Estimated by a model fitted to DFT

P213 CoSi(110) on Fm-3m LiBr(110)
functional: ML-predicted r2SCAN+rVV10
remark: this method failed a lab check: work of separation
work of separation: 0.3 J/m²

TiGa3(101) (I4/mmm) on Au(100) (Fm-3m)
functional: ML-predicted r2SCAN+rVV10
work of separation: 2.71 J/m²

W(110) (Pm-3n) on V2C(110) (Pbcn)
functional: ML-predicted r2SCAN+rVV10
work of separation: 6.4 J/m²

P6422 TaSi2(10-10) on P21/m PbTi3O7(001)
functional: ML-predicted r2SCAN+rVV10
remark: this method failed a lab check: work of separation
work of separation: 2.08 J/m²

FeNi3(100) (Pm-3m) on Mo5Si3(100) (I4/mcm)
functional: ML-predicted r2SCAN+rVV10
work of separation: 5.11 J/m²

CdAs2O6(10-12) (P-31m) on AlF3(01-12) (R-3c)
functional: ML-predicted r2SCAN+rVV10
work of separation: 0.95 J/m²

LaRhO3(110) (Pnma) on SiO2(10-10) (P3_221)
functional: ML-predicted r2SCAN+rVV10
work of separation: 2.38 J/m²

Pmmn Cu3Al(021) on Pnma BaCu2S2(100)
functional: ML-predicted r2SCAN+rVV10
remark: this method failed a lab check: work of separation
work of separation: 2.05 J/m²

InSb(110) (F-43m) on BeO(11-20) (P6_3mc)
functional: ML-predicted r2SCAN+rVV10
work of separation: 0.26 J/m²

Ba(110) on LiCl(001) (rock salt structure)
functional: ML-predicted r2SCAN+rVV10
remark: this method failed a lab check: a work of adhesion's change between two substrates
work of separation: 0.37 J/m²

P4/nmm HfSiS(001) on I4/mcm Co2B(101)
functional: ML-predicted r2SCAN+rVV10
work of separation: 1.44 J/m²

AlInP2(112) (P-4m2) [zincblende (110)] on AlGaN2(100) (Pmc2_1) [wurtzite (11-20)]
functional: ML-predicted r2SCAN+rVV10
work of separation: 1.41 J/m²

IrSi(101) (Pnma) on Mn2Au(001) (I4/mmm)
functional: ML-predicted r2SCAN+rVV10
work of separation: 3.55 J/m²

TiSi(210) (Pnma) on BaHCl(001) (P4/nmm)
functional: ML-predicted r2SCAN+rVV10
remark: this method failed a lab check: work of separation
work of separation: 0.48 J/m²

Ti3Ge(110) (I-4) on Ti(0001) (P6_3/mmc)
functional: ML-predicted r2SCAN+rVV10
work of separation: 3.85 J/m²

anatase-type TiO2(001) with an Y(0001) overlayer
functional: ML-predicted r2SCAN+rVV10
remark: this method failed a lab check: a work of adhesion's change between two substrates
work of separation: 2.84 J/m²

Rh2P(111) (Fm-3m) on Sr2PdO3(101) (Immm)
functional: ML-predicted r2SCAN+rVV10
remark: this method failed a lab check: work of separation
work of separation: 1.15 J/m²

SrHg(100) (Pm-3m) on Ba2NF(10-14) (R-3m)
functional: ML-predicted r2SCAN+rVV10
remark: this method failed a lab check: work of separation
work of separation: 0.98 J/m²

Er(0001) (P6_3/mmc) on MoTe2(0001) (P6_3/mmc)
functional: ML-predicted r2SCAN+rVV10
remark: this method failed a lab check: work of separation
work of separation: 1.85 J/m²

PdGa(110) (P2_13) on Mo2C(010) (Pbcn)
functional: ML-predicted r2SCAN+rVV10
work of separation: 3.4 J/m²

Pt(111) (Fm-3m) on Ni3Si(110) (Pm-3m)
functional: ML-predicted r2SCAN+rVV10
work of separation: 4.54 J/m²

LiAlGe(110) (F-43m) on Ca3SnO(110) (Pm-3m)
functional: ML-predicted r2SCAN+rVV10
work of separation: 0.98 J/m²

P63/mmc Pm(0001) on P63mc InN(0001)A
functional: ML-predicted r2SCAN+rVV10
remark: this method failed a lab check: work of separation
work of separation: 3.54 J/m²

RuB2(110) with a Tl(0001) overlayer
functional: ML-predicted r2SCAN+rVV10
remark: this method has passed no lab check, and failed one on pairs that react
work of separation: 1.54 J/m²